Calculated results with some random noise added

Calculations on vacancy-mediated N diffusion in Al2O3 (R-3c) (corundum, on O's site, paired with a vacancy of O, charge -1) with approximate r2SCAN (remark: At the highest saddle the closed shell isn't the lowest electronic state) yield a migration barrier (in all three dimensions) of 5.27 eV.